Machine-learning estimates, not calculations

Within ML-estimated r2SCAN, migration of the magnesium interstitial in silicon carbide (space group P6<sub>3</sub>mc) (4H, q=+2) is found to have a migration barrier of 2.49 eV.